SrMg10Zn2 (P21/m); ML-DFT-r2SCAN; unscreened plasma energy of free electrons: 4.28 eV